# Learned estimates of DFT results for materials that may not exist

compound & space group & theory & result \\
\hline
CaAu$_3$In$_2$ & Cmcm, #63 & ML-r²SCAN & ħω_p (intraband, unscreened) 4.66 eV \\
KCoInF$_6$ & P$\bar{3}$1c, #163 & ML-r²SCAN+U & in-plane electron effective mass m*$_{ab}$ 0.65 m_0 \\
Cr$_3$SnPd$_8$ & P4/mmm, #123 & ML-r²SCAN & density of states at the Fermi level with spin-orbit coupling 0.82 per eV per atom \\
Mg$_2$ZrO$_4$ & Fd$\bar{3}$m, #227 & ML-r²SCAN shifted to the HSE06 gap & Abbe number 46.2 \\